Estimated by a model fitted to DFT

{"formula": "beta-Si3N4", "case": "pair made of H at an interstitial site and vanadium at an interstitial site", "xc": "ML-HSE06", "binding energy for n-type limit, E_F = E_c (isolated defects minus complex) [eV]": 0.17}
{"formula": "4H-SiC", "case": "B_Si-Mg_Si associate", "xc": "estimated HSE06", "binding energy for p-type limit, E_F = E_v (isolated defects minus complex) [eV]": 0.71}
{"formula": "alpha-Al2O3", "sg": "R-3c", "case": "As on Al's site next to interstitial N", "xc": "ML-HSE06", "binding energy for As_Al⁺² + N_i⁺² → (As_Al-N_i)⁺⁴ (isolated defects minus complex) [eV]": -1.32}
{"formula": "m-HfO2", "case": "La_Hf-N_i associate", "xc": "ML-predicted HSE06", "binding energy for La_Hf⁰ + N_i⁺³ → (La_Hf-N_i)⁺³ (isolated defects minus complex) [eV]": 0.79}
{"formula": "wurtzite AlN", "sg": "P63mc", "case": "Mo on Al's site next to P on N's site", "xc": "surrogate HSE06", "binding energy for Mo_Al⁺¹ + P_N⁰ → (Mo_Al-P_N)⁺¹ (isolated defects minus complex) [eV]": 0.7}
{"formula": "wurtzite GaN", "case": "In_Ga-O_i associate", "xc": "ML-estimated HSE06", "binding energy for In_Ga⁰ + O_i⁰ → (In_Ga-O_i)⁰ (isolated defects minus complex) [eV]": -0.09}
{"formula": "ordered Hf0.5Zr0.5O2", "sg": "Pc", "case": "Ta_Hf-Cu_i associate, an ordered alloy", "xc": "ML-estimated HSE06", "binding energy for neutral defects (isolated defects minus complex) [eV]": 0.67}
{"formula": "monoclinic ZrO2", "sg": "P21/c", "case": "Sn_Zr-Zr_i associate", "xc": "ML-predicted HSE06", "binding energy for Sn_Zr⁻² + Zr_i⁺² → (Sn_Zr-Zr_i)⁰ (isolated defects minus complex) [eV]": 1.9}